At the ML-DFT-r2SCAN level, monoclinic MgAlCu3 (P2_1/m) shows a bulk elastic modulus of 103 GPa.
At the ML-DFT-r2SCAN level, amorphous SiO2/HfO2 with an oxide layer of 50% Sn and 50% Sc (remark: a learned potential made the glass; this method failed a lab check; the HfO2 is largely crystalline) shows a ΔV_T of -0.101 V.
According to ML-r2SCAN with HSE06 band edges, the OsO2/β-Ga2O3(001) contact (remark: this method failed a lab check) has an n-type SBH of 1.49 eV.
According to ML-r2SCAN+rVV10, monoclinic ScSb3Te6 (C2/m) has a shear modulus of 17.7 GPa.